# ML estimates for known or invented materials (not first-principles results)

When Ca2PaN3 in Immm is calculated with ML-r2SCAN meta-GGA, the me* is 0.8 m0.
When a-(Al0.6Sc0.4)2O3 is calculated with ML-r2SCAN+rVV10 (remark: a learned potential made the glass), the mass per unit volume is 3.4 g/cm^3.
When two-layer GePd2S2 is calculated with ML-r2SCAN+rVV10 (remark: this method failed a lab check), the W_sep is 0.48 J m⁻².
When a-Al-Si-Ta-O (cation ratio Al:Si:Ta = 64:22:14) is calculated with an ML model of a learned potential, the density (d) is 3.6 g/cm^3.
We ran ML-r2SCAN meta-GGA on Li3Ta3Mo4P20 in Imm2 and found that its bulk modulus B is 125 GPa.
We ran ML-RPBE on Ta5Ti4Co (001) in P4/mmm and found that its RPBE-calculated adsorption energy E_ads for CO is -3.3 eV.
When LiSr3Cl8 in C2/m is calculated with ML-r2SCAN+U+rVV10, the E_f is -2.5 eV atom⁻¹.
We ran ML-r2SCAN+rVV10 with HSE06 band edges on niobium incorporated on the silver sublattice in AgGaTeSe in Cc (in the growth regime where the defect forms most readily) (remark: further charges may be stable) and found that its defect formation energy at mid-gap is 2.8 eV.
We ran ML-r2SCAN meta-GGA on V2Cr6FeMo2Ru in R-3m and found that its estimated band-gap energy is 0.0 eV.
We ran ML-r2SCAN+rVV10 with HSE06 band edges on Fm-3m TiN(100) on I-42d CdSnAs2(110) (remark: this method failed a lab check) and found that its n-type Schottky barrier is -0.2 eV.
We ran ML-HSE06 hybrid DFT on Ca2Fe(PO4)2·4H2O (102) in P2_1/c (from the bulk band edges) and found that its ionisation energy is 5.3 eV.
We ran ML-PBEsol + spin-orbit coupling on Ca3NiN in Cmcm and found that its resistivity ρ at 300 K is 31 micro-ohm cm.